- a-As89Se7Si4: ML-r²SCAN with HSE06's shift (remark: a learned potential made the glass; this method failed a lab check) estimated Tauc bandgap Eg 0.91 eV